Estimates for ideal, clean interfaces

crystal	functional	ideal work of separation (W_sep) [J/m²]
Gd3BiO3(100) (C2/m)/Sr2ZnN2(001) (I4/mmm) junction	ML-predicted r2SCAN+rVV10	1
Pd(100) (Fm-3m)/Na(100) (Im-3m) junction	ML-predicted r2SCAN+rVV10	1.91
BaMoO4(101) (I41/a)/MgI2(0001) (P-3m1) junction	ML-predicted r2SCAN+rVV10	0.24
TiSi(110) (Pnma)/YZn(100) (Pm-3m) junction	ML-predicted r2SCAN+rVV10	2.81